The room-temperature ML-estimated band gap E_g for Mg1.8Co0.2SiO4 is approximately 5.2 electron volts.
Regarding BiKMo2O8, its ML-estimated refractive index is 2.12.
The ML-estimated volume per atom of Pnnm Ni2C is 9.44 Å^3.
- Pt4.3Rh1.7: ML-estimated polycrystalline bulk modulus ~ 320 GPa
As discussed, the ML-estimated energy gap of Cs2Ti0.97Ga0.1I5.9 is 1.0 eV.
For Bi0.9Na0.1FeO3: ML-estimated forbidden gap ≈ 2.12 electronvolts
Quick answer: Sm4P6O21 has a room-temperature ML-estimated stiffness coefficient C44 of 29 gigapascals.
By comparison, the ML-estimated band gap E_g of AgInMo2O8 is 2.98 eV.
Right, the ML-estimated point of fusion of Cl5HHf is 395 K.
Q: What is the ML-estimated energy gap of BiI0.5Br0.5?
A: 0.30 eV.
MnCrSnO6 has an ML-estimated formation enthalpy of approximately -1.9 eV/atom.
Note that the room-temperature ML-estimated Debye temperature of B2GdPt2 is 271 K.